InNb/a-SiO2 was studied in ML-r2SCAN meta-GGA (remark: a learned potential made the glass; this method failed a lab check), where its effective workfunction Φ_eff equals 4.15 eV.
Within ML-HSE06 hybrid DFT, O vacancy in Sr8Nb7Rh3O30 [I4/m] (remark: further charges may be stable) is found to have a (0/+1) level relative to the valence band maximum of 2.08 eV.
Al3Co9Si6Ge2 [Pm] was studied in ML-r2SCAN meta-GGA, where its K0 equals 190 GPa.
MgNi4Ge3O11 [#160] was studied in ML-r2SCAN+U, where its K0 equals 191 GPa.